# ML estimates for possibly hypothetical materials (not first-principles results)

Calculations on Sc3FeAs2O11 [R3] with ML-r2SCAN+U shifted to the HSE06 gap yield a direct absorption onset at α = 10 μm⁻¹ of 4.40 eV.

Calculations on BaCoTeO6 [C2, monoclinic] with ML-r2SCAN+U shifted to the HSE06 gap yield an optical birefringence (λ → ∞) of 0.159.

Calculations on Fe2In2F7 [C2/m, monoclinic] with ML-r²SCAN yield an absorption cross section per unit volume of a small sphere in water from 400 to 700 nm of 3.42 μm²/μm³.

Calculations on Sr3AgGe3 [C2/m, monoclinic] with ML-r²SCAN yield a DOS at the Fermi level of 0.288 per eV per atom.

With ML-r²SCAN, we obtain for K3RbGe4Sb4O20 [C2/c] (at 300 K) a frequency ω at which the normalized cumulative κL reaches 90% of 269 cm⁻¹.

With ML-r2SCAN with HSE06 band edges, we obtain for Ge on the P site in Sr3Al2P4 [C2/c, monoclinic] (remark: further charges may be stable) a trap depth Ec − Et (0/1-) of 1.20 eV.

Calculations on Ga7Te10 (01-12) [R32] deposited on Ge (110) [Fd-3m] with ML-r2SCAN+rVV10 with HSE06 band edges yield a conduction band lineup (Ga7Te10 measured from Ge) of 0.06 eV.

With ML-r2SCAN + SOC, we obtain for Ba4SrGe5O15 [P21/c] a valence-band linear Rashba/Dresselhaus spin-splitting coefficient of 0.0000 eV Å.

Calculations on ZnGe4(AsO4)6 [R-3] with ML-r2SCAN + SOC yield a conduction band spin-splitting energy of 0.0 meV.

With ML-r²SCAN, we obtain for Ce11Tl15Ge2Ir2 [Cmmm] a ZPE of 14.7 meV atom⁻¹.

Calculations on KLaGeS4 [P21, monoclinic] (at T = 300 K) with ML-r2SCAN+rVV10 yield a median group velocity of heat-carrying phonons of 1.92 km/s.

Calculations on AgMnP2O7 [P21/c, monoclinic] with ML-r²SCAN yield a ΘD from the first moment of the phonon DOS of 897 K.

Calculations on Fe8SiO12 [P21/m, monoclinic] with ML-r2SCAN+U yield a maximum phonon gap of 95 cm⁻¹.

With ML-r2SCAN+rVV10, we obtain for Y8GeP3Te4 [R-3m, rhombohedral] a dip position in the reflection spectrum of 501 nm.

With ML-r²SCAN, we obtain for Ni8Ga2Sb [C2/m, monoclinic] a reflectance at a wavelength of 450 nm of 44.8 %.

Calculations on a Zn-on-vanadium antisite in columbite-type ZnV2O6 with ML-r2SCAN with HSE06 band edges (remark: further charges may be stable) yield a trap depth Ec − Et (1+/0) of 2.80 eV.